Compound, Space group, Functional, Remark, Highest-frequency Γ mode without LO–TO splitting [cm⁻¹]
Na5PrReAsSe6O4, No. 2, ML-DFT-r2SCAN, without LO-TO splitting, 870
LaAu2, I4/mmm, ML-DFT-r2SCAN, without LO-TO splitting, 127
C30H30O4, No. 12, ML-DFT-r2SCAN, without LO-TO splitting, 3230
PbLi2CdSeS3, No. 1, ML-DFT-r2SCAN, without LO-TO splitting, 368
AcCdSbO, No. 129, ML-r2SCANh, without LO-TO splitting, 368
Y8Cu4Ni3Pd, No. 121, ML-DFT-r2SCAN, without LO-TO splitting, 187
V4Co4Si7, No. 139, ML-DFT-r2SCAN, without LO-TO splitting, 511
LaYCo4B4, No. 123, ML-DFT-r2SCAN, without LO-TO splitting, 648
Li2GeS3, No. 169, ML-DFT-r2SCAN, without LO-TO splitting, 461
CaCu2SnGeTe4, No. 8, ML-r2SCAN+rVV10, without LO-TO splitting, 201
NaBi3S5, No. 67, ML-r2SCAN+rVV10, without LO-TO splitting, 296
C17H16O2S, No. 2, ML-DFT-HSE06, without LO-TO splitting, 3209
NiWO4, C2/m, ML-r2SCAN+U, without LO-TO splitting, 978
Rb3Nb3Co3NiF25, P-1, ML-r2SCAN+U, without LO-TO splitting, 682
orthorhombic BiNbO4, -, ML-DFT-r2SCAN, without LO-TO splitting, 870
Hf3In4Si2, No. 189, ML-DFT-r2SCAN, without LO-TO splitting, 343
Nd3Gd10Y3O24, No. 14, ML-DFT-HSE06, without LO-TO splitting, 637
NaIn5S8, No. 216, ML-DFT-r2SCAN, without LO-TO splitting, 348
Pr3V3Fe2Cu3O18, No. 146, ML-r2SCAN+U, without LO-TO splitting, 869
Ca3Mg2N4, No. 12, ML-r2SCAN+rVV10, without LO-TO splitting, 875
HgZnAs2, No. 84, ML-r2SCAN+rVV10, without LO-TO splitting, 255
K2GaAlTe4, No. 121, ML-r2SCAN+rVV10, without LO-TO splitting, 317
TiZrIr2Sb2, No. 121, ML-DFT-r2SCAN, without LO-TO splitting, 253
AlMoO(PO4)2, No. 130, ML-r2SCAN+U, without LO-TO splitting, 1271
Dy9H11S8, R-3m, ML-r2SCAN+rVV10, without LO-TO splitting, 1320
MgNb2O4, Cc, ML-DFT-r2SCAN, without LO-TO splitting, 713
Ra3V2O8, No. 64, ML-r2SCAN+rVV10, without LO-TO splitting, 891
Na2Se·5H2O, No. 63, ML-r2SCAN+rVV10, without LO-TO splitting, 3728
Rb2Ra6Sc5Os3O22, No. 1, ML-DFT-r2SCAN, without LO-TO splitting, 776
PrRh2Sn2, No. 139, ML-DFT-r2SCAN, without LO-TO splitting, 215
Zr5Sb4, No. 193, ML-DFT-r2SCAN, without LO-TO splitting, 240
LiInSe2, No. 166, ML-DFT-r2SCAN, without LO-TO splitting, 258